Surrogate-model predictions

surrogate r²SCAN+rVV10 gives Pm-3m YAg (110) deposited on I4/mcm dinickel boride (110) a work of separation per unit area of 3.8 J m-2.
surrogate r²SCAN+rVV10 predicts that Pna2<sub>1</sub> cadmium diphosphide (010) deposited on Fm-3m lithium telluride (110) has a work of separation per unit area of 0.5 J m-2.
surrogate r²SCAN+rVV10 predicts that rhenium (0001) deposited on FeB-structured zirconium monosilicide (111) (remark: this method has passed no lab check, and failed one on pairs that react) has an interface separation energy of 3.8 J m-2.
surrogate r²SCAN+rVV10 predicts that P6/mmm LaGa<sub>2</sub> (0001) deposited on I4<sub>1</sub>/amd tin (100) has a work of separation per unit area of 2.1 J m-2.
surrogate r²SCAN+rVV10 gives Fm-3m BaF2(111) on P3121 Se(10-10) a work of separation per unit area of 0.2 J m-2.
surrogate r²SCAN+rVV10 gives Pm-3m HoHg (100) deposited on Pm-3n V<sub>3</sub>Sn (100) a work of separation per unit area of 3.1 J m-2.
surrogate r²SCAN+rVV10 gives Fm-3m DyH2(111) on Fd-3m Bi2Ru2O7(111) a work of separation per unit area of 3.4 J m-2.
surrogate r²SCAN+rVV10 gives Pm-3n Mo<sub>3</sub>Ge (100) deposited on R-3c chromia (10-11) (remark: this method failed a lab check: work of separation) a work of separation per unit area of 3 J m-2.